At the ML-r2SCAN meta-GGA level, Ti2NbFe5B2 [P4/mbm] shows an ε″ (interband, 1 eV) of 16.2.
According to ML-r2SCAN meta-GGA, Cu1 Nb2 Ru1 [P4/mmm] has an ε″ (interband, 1 eV) of 49.1.
According to ML-r2SCAN meta-GGA, Al2 Mg1 Ru3 [P$\bar{3}$m1] has an ε″ (interband, 1 eV) of 14.0.
At the ML-r2SCAN meta-GGA level, Al5 Ca5 In1 [P$\bar{6}$m2] shows an ε″ (interband, 1 eV) of 34.4.
According to ML-r2SCAN meta-GGA, Ge2 Ir2 Ta1 [Pnnm] has an ε″ (interband, 1 eV) of 14.6.
According to ML-r2SCAN meta-GGA, Ba2 In3 Zn1 [P$\bar{3}$m1] has an ε″ (interband, 1 eV) of 31.9.
According to ML-r2SCAN meta-GGA, CoAu2Te5 [C2/c] has an ε″ (interband, 1 eV) of 37.1.
According to ML-r2SCAN meta-GGA, Au1 C1 Cr2 Hf1 [Cmcm] has an ε″ (interband, 1 eV) of 34.0.
At the ML-r2SCAN meta-GGA level, Co4 Mo2 N2 Pd3 Pt4 [P3m1] shows an ε″ (interband, 1 eV) of 54.9.
According to ML-r²SCAN+rVV10, La4 P1 Pt1 Se2 [P2/m] has an ε″ (interband, 1 eV) of 12.5.
According to ML-r2SCAN meta-GGA, Au1 Fe3 Mn16 V18 [R3] has an ε″ (interband, 1 eV) of 40.1.
According to ML-r2SCAN meta-GGA, TaCo4Si [F-43m] has an ε″ (interband, 1 eV) of 46.6.
According to ML-r2SCAN meta-GGA, Sc12Ga2CoNi3 [Immm] has an ε″ (interband, 1 eV) of 33.6.
According to ML-r2SCAN meta-GGA, Mo19 N27 [I4/mmm] has an ε″ (interband, 1 eV) of 27.3.
According to ML-r2SCAN meta-GGA, YbInPb [P63/mmc] has an ε″ (interband, 1 eV) of 45.0.
At the ML-r2SCAN meta-GGA level, In2 La1 P2 Pd7 [C2/m] shows an ε″ (interband, 1 eV) of 32.1.